{"compound": "monoclinic Li5Cd4Al2VS12", "space_group": "C2, No. 5", "method": "ML-r²SCAN", "predicted band gap [eV]": 1.12}
{"compound": "monoclinic Na5Co10Cu3Se3S16", "space_group": "P21/m, No. 11", "method": "ML-rev-vdW-DF2", "predicted band gap [eV]": 0.07}
{"compound": "orthorhombic potassium lithium beryllium hydride KLiBeH4", "space_group": "P212121, No. 19", "method": "ML-rev-vdW-DF2", "predicted band gap [eV]": 4.78}
{"compound": "monoclinic TiGe3F16", "space_group": "P2, No. 3", "method": "ML-r²SCAN+rVV10", "predicted band gap [eV]": 4.60}